Estimated by a model fitted to DFT

Within ML-estimated HSE06, Zr at a site normally held by Hf immediately neighbouring the Cr interstitial in polar orthorhombic HfO2 (Pca21) is found to have a complex binding energy, Zr_Hf(0) + Cr_i(+4) → Zr_Hf–Cr_i(+4) of 0.1 eV.
Within ML-predicted HSE06, the C_N-F_N complex in wurtzite GaN is found to have a binding energy of the pair in charge state +1 of 1.12 eV.